Machine-learning estimates, not calculations

Crystal, Space group, System, Functional, Remark, Result
bixbyite Y2O3, -, complex formed by a magnesium atom occupying an yttrium lattice site and a strontium atom occupying an yttrium lattice site (MgY–SrY), estimated hybrid DFT (HSE06), shallow levels aren't counted, trap level E_t − E_v (1-/2-) 1.34 eV
HfO2, Pca21, vacancy of O next to interstitial Mn, ML-estimated hybrid DFT (HSE06), shallow levels aren't counted, trap level E_t − E_v (2-/3-) 5.43 eV
zinc-blende GaAs, F-43m, La on Ga's site next to Ti on Ga's site, ML-predicted hybrid DFT (HSE06), shallow levels aren't counted, trap level E_t − E_v (1+/0) 0.74 eV
bixbyite In2O3, -, complex formed by an aluminum atom occupying an indium lattice site and a phosphorus atom occupying an oxygen lattice site (AlIn–PO), surrogate hybrid DFT (HSE06), shallow levels aren't counted, trap level E_t − E_v (5+/3+) 1.39 eV
4H-SiC, -, complex formed by the chlorine interstitial and the manganese interstitial (Cl_i–Mn_i), surrogate hybrid DFT (HSE06), shallow levels aren't counted, trap level E_t − E_v (0/1-) 2.68 eV
monoclinic ZrO2, -, complex formed by a scandium atom occupying a zirconium lattice site and the lithium interstitial (Sc_Zr–Li_i), ML-hybrid DFT (HSE06), shallow levels aren't counted, trap level E_t − E_v (1+/0) 0.39 eV
AlN, -, complex formed by a silicon atom occupying an aluminum lattice site and a tin atom occupying an aluminum lattice site (SiAl–SnAl), ML-estimated hybrid DFT (HSE06), shallow levels aren't counted, trap level E_t − E_v (2+/0) 3.87 eV
GaN, -, complex formed by a hafnium atom occupying a gallium lattice site and interstitial nitrogen (Hf_Ga–N_i), ML-estimated hybrid DFT (HSE06), shallow levels aren't counted, trap level E_t − E_v (2+/1+) 0.93 eV